Estimates for ideal, clean interfaces

According to ML-r2SCAN+rVV10, barium ditelluride (100) with a lanthanum antimonide (100) overlayer (remark: this method failed a lab check: work of separation) has a work of separation W_sep of 0.65 J m⁻². According to ML-r2SCAN+rVV10, PbTi₃O₇(001) with a titanium(0001) overlayer (remark: this method failed a lab check: work of separation) has a work of separation W_sep of 3.74 J m⁻². According to ML-r2SCAN+rVV10, gallium(II) sulfide (0001) with a tantalum(110) overlayer (remark: this method failed a lab check: work of separation) has a work of separation W_sep of 2.04 J m⁻². According to ML-r2SCAN+rVV10, zinc antimonate (100) with a pentamolybdenum trisilicide (100) overlayer (remark: this method failed a lab check: work of separation) has a work of separation W_sep of 3.55 J m⁻². According to ML-r2SCAN+rVV10, Pnnm PtO2(100) on Pnma Bi2S3(100) has a work of separation W_sep of 1.32 J m⁻². According to ML-r2SCAN+rVV10, a ruthenium aluminide (110)/titanium dioxide (001) (brookite structure) stack (remark: this method failed a lab check: a work of adhesion's change between two substrates) has a work of separation W_sep of 1.52 J m⁻². At the ML-r2SCAN+rVV10 level, an osmium(0001)/titanium monosilicide (210) (FeB type) stack (remark: this method has passed no lab check, and failed one on pairs that react) shows a work of separation W_sep of 4.57 J m⁻². According to ML-r2SCAN+rVV10, Pm-3m LaAlO3(110) on I4/mcm Ba3SiO5(112) has a work of separation W_sep of 0.69 J m⁻². At the ML-r2SCAN+rVV10 level, gold(111) with a zirconium dihydride (101) overlayer shows a work of separation W_sep of 2.27 J m⁻². According to ML-r2SCAN+rVV10, titanium monoxide (201) with a ScPd₃(110) overlayer has a work of separation W_sep of 3.06 J m⁻². According to ML-r2SCAN+rVV10, HfPdSn(100) with a zinc diselenide (100) overlayer has a work of separation W_sep of 2.23 J m⁻². According to ML-r2SCAN+rVV10, TmTl(111) with a ZrW₂(111) overlayer has a work of separation W_sep of 3.8 J m⁻². At the ML-r2SCAN+rVV10 level, VIr₃(100) with a ScRh₃(110) overlayer shows a work of separation W_sep of 5.51 J m⁻². At the ML-r2SCAN+rVV10 level, aluminum fluoride (011̄2) with a rhodium(100) overlayer (remark: this method failed a lab check: work of separation) shows a work of separation W_sep of 0.42 J m⁻². According to ML-r2SCAN+rVV10, Ir₃Si(001) with a HfMo₂(110) overlayer has a work of separation W_sep of 6.05 J m⁻². According to ML-r2SCAN+rVV10, I41/amd YSi2(101) on Pm-3m NbIr3(100) has a work of separation W_sep of 5.01 J m⁻². At the ML-r2SCAN+rVV10 level, magnesium antimonide (0001) with a titanium silicon carbide (0001) overlayer (remark: this method failed a lab check: work of separation) shows a work of separation W_sep of 2.37 J m⁻². According to ML-r2SCAN+rVV10, RbTbSe₂(101̄4) with a scandium(III) sulfide (001) overlayer has a work of separation W_sep of 0.59 J m⁻². According to ML-r2SCAN+rVV10, HgIn(011̄2) with a magnesium(0001) overlayer has a work of separation W_sep of 1.28 J m⁻². At the ML-r2SCAN+rVV10 level, YAg(100) with a vanadium diboride (101̄2) overlayer shows a work of separation W_sep of 3.68 J m⁻². According to ML-r2SCAN+rVV10, barium triselenide (100) with a magnesium tetraboride (100) overlayer has a work of separation W_sep of 1.11 J m⁻². According to ML-r2SCAN+rVV10, PdGa(100) with an yttrium sesquicarbide (110) overlayer has a work of separation W_sep of 2.3 J m⁻². According to ML-r2SCAN+rVV10, aluminum(111) with a TmIn₃(100) overlayer has a work of separation W_sep of 1.69 J m⁻². At the ML-r2SCAN+rVV10 level, iron palladium (101) with a ScPt₃(100) overlayer shows a work of separation W_sep of 3.58 J m⁻².